ML estimates for materials that may not exist (not simulated directly):

Al20Cu9Ni6Ge5 (Cmmm) / ML-r2SCAN / longitudinal sound velocity: 6.3 km s⁻¹
AuSn2ZnLa3Sr3 (#164) / ML-r2SCAN / longitudinal sound velocity: 3.4 km s⁻¹